Rough figures, taken from calculations and perturbed at random.

The approximate HSE06 + SOC prediction for the hole barrier from the first layer into the second of the junction between Al0.9375Ga0.0625As0.4375Sb0.5625 and InGaAs (In content 93.75%), pseudomorphic on InAs0.25P0.75(110) is about -0.2 eV.
Method: approximate r²SCAN with HSE06 band edges; property: hole barrier; structure: a TaSi2/Si(110) Schottky contact, with Te segregation (remark: this method failed its lab check); value: about 0.7 eV.
The approximate r2SCAN number for the top of the highest hop in which the guest moves of N migration by the vacancy mechanism in Si (Fd-3m, diamond-cubic, on Si's site, paired with a vacancy of Si, charge -1, unpaired electrons: 2) is 2.68 eV.
System: the fluorine interstitial at the interface between In0.25Ga0.75N and the GaN(0001) substrate (2.85×10¹⁴ per cm²); functional: approximate HSE06; partition energy (inside In0.25Ga0.75N less inside GaN): -0.69 eV.
Applied to a Pmmn RuB2(100)/Fm-3m Mg2Ge(111) stack (remark: this method failed a lab check: work of separation), approximate r²SCAN+rVV10 gives the work of separation as about 1.94 J/m².
What does approximate HSE06 give for the top of the highest hop in which the guest moves of diffusion of the Ti(Ga)-Vac(Ga) complex in AsGa (-2 charge state)? about 0.7 eV.
With the approximate dielectric-dependent hybrid + SOC functional, the hole barrier from the first layer into the second for the junction between KTa0.75Sb0.25O3 and K0.5Ag0.5Ta0.75Sb0.25O3, pseudomorphic on PrScO3(001) works out to about -0.2 eV.
Applied to a gallium vacancy defect next to tin at the gallium position (VGa–SnGa) in AsGa (remark: Sn_Ga–v_Ga can rearrange into a lower defect; v_Ga can rearrange into a lower defect), approximate HSE06 gives the binding energy (positive if they attract) (Sn_Ga(+1) + v_Ga(-2) → Sn_Ga–v_Ga(-1)) as about 0.94 eV.
In approximate r²SCAN+rVV10 with HSE06 band edges, the conduction offset (film less substrate) associated with Pnma GaO2H(100) grown on Cm B4C(010) is about -1.9 eV.
Note that the approximate PBE0 transition level above valence band (+1/0) for an oxygen vacancy defect next to an aluminum vacancy defect (VO–VAl) in theta-Al2O3 is about 1.4 eV.
This section concerns Zn migration by the vacancy mechanism in Ta (Im-3m, bcc, on Ta's site, paired with a vacancy of Ta), whose solute-vacancy binding energy (positive if they attract) in approximate r2SCAN is 0.35 eV.
As for Ru in hcp Co at 450 K, the segregation energy at the deepest site with approximate r2SCAN comes out at about 0.03 eV.
